Estimated by a model fitted to DFT

When a Na–S defect pair (Na_i–S_O) in baddeleyite-type HfO2 is calculated with estimated hybrid DFT (HSE06), the E_b (energy released on pairing) for S_O^× + Na_i′ -> (S_O–Na_i)′ is 0.52 eV. When a Na–Cl defect pair (Na_i–Cl_O) in α-Al2O3 is calculated with ML-predicted hybrid DFT (HSE06), the E_b (energy released on pairing) for neutral defects is 2.03 eV. We ran ML-hybrid DFT (HSE06) on a Fe–Mo defect pair (Fe_i–Mo_In) in c-In2O3 and found that its E_b (energy released on pairing) for Mo_In^• + Fe_i^• -> (Mo_In–Fe_i)^•• is -0.05 eV.